Crystal & Symmetry & Functional & Reflectivity below the band gap \\
\hline
CaSn(ScO$_{3}$)$_{2}$ & R-3, #148 & ML-DFT-HSE06 & 0.092 \\
BaSrTiF$_{6}$ & P2/c, #13 & ML-DFT-HSE06 & 0.0427 \\
MgMn(CO$_{3}$)$_{2}$ & R-3, #148 & ML-DFT-HSE06 & 0.0635 \\
AgMoO6Ti & Pmmn, No. 59 & ML-r2SCAN+U and HSE06 & 0.186 \\
Ca$_{3}$PoO$_{6}$ & R-3, #148 & ML-DFT-HSE06 & 0.090 \\
BaAg$_{2}$SnF$_{8}$ & P2/m, #10 & ML-DFT-r2SCAN & 0.0509 \\
MgSrSeS & R3m, #160 & ML-r2SCAN and r2SCAN+rVV10 & 0.137 \\
K2(OH)Br & P21/m & ML-r2SCAN and r2SCAN+rVV10 & 0.0471 \\
MgSrS2 & Cm & ML-DFT-r2SCAN & 0.120 \\
CaZnSe$_{2}$ & Pnma, #62 & ML-DFT-HSE06 & 0.165 \\
Ac2S3 & Pnma & ML-DFT-HSE06 & 0.175 \\
Si$_{3}$Ge$_{10}$Se$_{10}$S$_{18}$ & P1, #1 & ML-r2SCAN and r2SCAN+rVV10 & 0.151 \\
Ca$_{3}$Mg$_{6}$Ti$_{2}$RuO$_{18}$ & P2$_{1}$, #4 & ML-r2SCAN and PBEsol+U & 0.175 \\
Be$_{2}$SnSiP$_{4}$ & I-4, #82 & ML-DFT-HSE06 & 0.248 \\
BaV$_{2}$MoO$_{8}$ & P-1, #2 & ML-DFT-HSE06 & 0.119 \\
LaSbTeO$_{6}$ & P-31c, #163 & ML-DFT-HSE06 & 0.115 \\
NdPdIrO$_{6}$ & P-31c, #163 & ML-r2SCAN and HSE06 & 0.195 \\
YFe$_{2}$O$_{4}$Br & P4/mmm, #123 & ML-DFT-r2SCAN & 0.155 \\
CaRaTi$_{2}$O$_{6}$ & I4mm, #107 & ML-DFT-HSE06 & 0.142 \\
BaTi$_{2}$O$_{2}$(AsO$_{4}$)$_{2}$ & P2$_{1}$/c, #14 & ML-r2SCAN+U and HSE06 & 0.095 \\
tetragonal niobium oxide phosphate & - & ML-DFT-r2SCAN & 0.104 \\
CaZrN$_{2}$ & I-42d, #122 & ML-DFT-HSE06 & 0.154 \\
CdHfS$_{3}$ & Pnma, #62 & ML-DFT-r2SCAN & 0.205 \\
YAl$_{7}$Cd$_{4}$Te$_{2}$Se$_{14}$ & Fd-3m, #227 & ML-DFT-HSE06 & 0.202 \\
CdAl2Se4 & Fd-3m & ML-DFT-r2SCAN & 0.200 \\
Hf9Zr2Ti3Sn6O40 & Pm & ML-DFT-HSE06 & 0.124 \\
KMn(CO3)F & P-6c2 & ML-DFT-HSE06 & 0.0455 \\
tungsten(V) oxide & P2$_{1}$, #4 & ML-DFT-HSE06 & 0.227 \\
KSrP & P-62m, #189 & ML-DFT-HSE06 & 0.172 \\
B$_{2}$GeO$_{4}$(OH)$_{2}$ & C2/c, #15 & ML-DFT-r2SCAN & 0.0566 \\
beta-cobaltous sulfate & - & ML-r2SCAN+U and HSE06 & 0.069 \\
ZnBeTe$_{2}$ & Pmn2$_{1}$, #31 & ML-DFT-r2SCAN & 0.212 \\